Output of a DFT surrogate for possibly hypothetical materials

[ML-r²SCAN+rVV10 with HSE06 band edges] monolayer MoSe2 on ZrC(100) (remark: this method failed a lab check): electron barrier = 0.3 eV
[ML-r²SCAN+rVV10] La3TeI4Br3 in P6_3mc: bulk modulus = 22 GPa